These calculated values have been blurred a little, so none is exact

Within approximate HSE06 hybrid DFT, the Au–Na complex (Au_Si–Na_i) in Si is found to have a binding energy for Au_Si× + Na_i• -> (Au_Si-Na_i)• (positive if bound) of 0.06 eV.
Within approximate HSE06 hybrid DFT, the Al–N complex (Al_Zr–N_O) in baddeleyite (ZrO2) (remark: the host may rearrange around Al_Zr–N_O(0)) is found to have a (2+/0) transition level above the valence band of 2.38 eV.
Within approximate HSE06 hybrid DFT, La on Al's site next to interstitial Cu in α-Al2O3 [R-3c] (remark: La_Al–Cu_i(+4) may not be converged) is found to have a binding energy for La_Al• + Cu_i••• -> (La_Al-Cu_i)•••• (positive if bound) of -0.6 eV.
Within approximate HSE06 hybrid DFT, the Li–Sc complex (Li_Ga–Sc_Ga) in GaN (gallium nitride) is found to have a (+/0) donor level above the valence band of -0.01 eV.
Within approximate r2SCAN meta-GGA, Mn_i diffusion in 3C-SiC (+1 charge state) (remark: At the highest saddle the closed shell isn't the lowest electronic state; If the spin changes on the way, to 4 unpaired electrons, the barrier in r2SCAN could be as low as 2.45 eV; If the spin changes on the way, to 4 unpaired electrons, the barrier in HSE06 could be as low as 2.24 eV; If the spin changes on the way, to 2 unpaired electrons, the barrier in r2SCAN in the smaller cell could be as low as 3.25 eV) is found to have a migration barrier in all three dimensions of 4.11 eV.
The Ca–Zr complex (Ca_Al–Zr_Al) in AlN (aluminum nitride) was studied in approximate HSE06 hybrid DFT, where its binding energy for Ca_Al′ + Zr_Al× -> (Ca_Al-Zr_Al)′ (positive if bound) equals 0.27 eV.
The Mg–S complex (Mg_Hf–S_O) in monoclinic HfO2 was studied in approximate HSE06 hybrid DFT, where its binding energy for neutral defects (positive if bound) equals 3.59 eV.
La on Zr's site next to Sc on Hf's site in HfZrO4 [Pc] (an ordered alloy) was studied in approximate HSE06 hybrid DFT (remark: the host may rearrange around La_Zr–Sc_Hf(+2); the host may rearrange around La_Zr–Sc_Hf(+1)), where its (2+/+) double donor level above the valence band equals 0.5 eV.